Estimates for ideal, clean interfaces

| crystal | theory | remark | work of separation [J/m²] |
|---|---|---|---|
| Fm-3m Ba2MgWO6(100) on R-3c Al2O3(0001) | ML-estimated r²SCAN+rVV10 | - | 2.23 |
| CaBr2 (110) [Pnnm] with a NbB (010) [Cmcm] overlayer | ML-estimated r²SCAN+rVV10 | this method failed a lab check: work of separation | 0.7 |